Properties predicted by machine learning (not simulated directly)

We ran ML-r²SCAN on GaAlO3(0001) surface (space group P63/mmc, hexagonal) and found that its ionization potential is 7.15 eV.
When Al2Sn6P5Se (space group I-4, tetragonal) is calculated with ML-r2SCAN+rVV10, the modulus of elasticity in shear is 18.8 GPa.
We ran ML-r²SCAN on tetragonal barium gadolinium tantalum oxide and found that its average electron effective mass is 0.68 mₑ.
We ran ML-r²SCAN on YAl4In3O12(1 1 1) surface (space group Ia-3, cubic) and found that its ionization potential is 6.42 eV.
When a-Y–Si–O–N (24.1 at.% Y, 18.9 at.% Si, 22.8 at.% O and 34.2 at.% N) is calculated with ML-r2SCAN+rVV10 (remark: a learned potential made the glass), the Young's modulus E is 131 GPa.
We ran an ML model of a dielectric-dependent hybrid + SOC on an Ag0.5K0.5NbO3/Ag0.5K0.5TaO3 heterostructure on a (001) SrTiO3 substrate (remark: this method failed a lab check) and found that its valence band offset of the first layer with respect to the second layer is 0.25 eV.
When Zr_{La} in LaBO3 (lanthanum orthoborate) (space group P21/m, monoclinic) (in the growth that favours it most) is calculated with ML-r2SCAN with HSE06 band edges (remark: further charges may be stable), the ΔH_f (E_F = E_VBM + E_g/2) is 0.53 eV.
We ran ML-r2SCAN+U+rVV10 on GdIrO2Br2 (space group Pmm2, orthorhombic) and found that its hole effective mass is 1.05 mₑ.